To the reader: each result here is what a machine-learned model estimates the named functional would give, not a calculation or measurement. Some random noise has been added.

Within surrogate r²SCAN, the relaxed interfacial work of separation for Ir (001) on B-type pentoxide-structured Ta₂O₅ (110) with Zr at an areal density of 2.7 nm^-2 where the two meet (remark: not checked against measurements) comes to about 2.1 J/m².
In the case of a complex of Bi on a lattice site and Ca on a lattice site (Bi_Ge–Ca_Ge) in Ge (germanium), the binding energy E_b (energy released on pairing) for neutral defects from surrogate HSE06 is 1.87 eV.
For the E_bind (positive = bound) for neutral pair from neutral constituents of a Na–Se defect pair (Na_i–Se_S) in 2H-WS2, surrogate HSE06 yields 0.47 eV.
What does surrogate r²SCAN give for the work of separation of the interface between Pt₃Sn (111) and rhombohedral trifluoride-structured AlF₃ (011̄2) containing H impurities at 6.9e14 cm⁻² (remark: not checked against measurements)? about 0.3 J/m².
If you need the pair binding energy (energy cost of separating the pair) for neutral pair from neutral constituents for a Mg substitutional on Si complexed with a Ta substitutional on Ge in zinc-blende SiGe (an ordered alloy), surrogate HSE06 gives about 2.2 eV.
Within surrogate r²SCAN+rVV10, the relaxed adhesion energy (work per area to split the interface, minimized over which surface keeps the impurity) for the RuAl (110)/Hf-terminated orthorhombic perovskite-structured SrHfO₃ (101) stack with 1/3 ML of Si between the layers (remark: this method failed a lab check: a work of adhesion's change between two substrates) comes to 2.0 J/m².
Going by surrogate r²SCAN+rVV10, the relaxed separation work (lower of the values for leaving the impurity on the film or on the substrate) for HfO₂ (101) (tetragonal zirconia type) covered first with an amount of B equivalent to 1/4 ML and then with CuPd (110) (remark: this method failed a lab check: a work of adhesion's change between two substrates) should be 1.3 J/m².
For the binding energy (positive if they attract) (between neutral defects) of a complex of a Nb interstitial defect and a F interstitial defect in rhombohedral perovskite LaAlO<sub>3</sub>, surrogate HSE06 yields 4.6 eV.
When TiN (001) on Si-terminated A15-structured V₃Si (111) with O at an areal density of 5.3 nm^-2 where the two meet (remark: not checked against measurements) is treated with surrogate r²SCAN, the work of separation (relaxed separated slabs minus the joined interface, per unit area, with the impurity on its preferred side) is 1.2 J/m².
Result for Sb on the Si sublattice at the junction of HfN (rock salt) and SiGe (110) (remark: an idealized interface), surrogate r²SCAN level, bulk-to-interface segregation energy: about -1.7 eV.
For reference, the surrogate r²SCAN relaxed adhesion energy (work per area to split the interface, minimized over which surface keeps the impurity) for Pb (001) on lithium niobate-structured LiNbO₃ (112̄0) with H at 13.5 atoms per nm² between them (remark: not checked against measurements) is about 0.15 J/m².
Surrogate HSE06 | a pair of adjacent defects in MoSe₂ monolayer comprising P substituting for Se and Si substituting for Se | pair binding strength (energy by which the neutral pair lies below its separate neutral constituents) | 0.5 eV
In the surrogate r²SCAN description of the Fe_i defect at an interface site in the a-HfO₂/Si (100) stack (remark: an idealized interface; a learned potential made the glass), the minimum segregation energy (interface minus semiconductor interior, at the most favourable site) is about 0.25 eV.
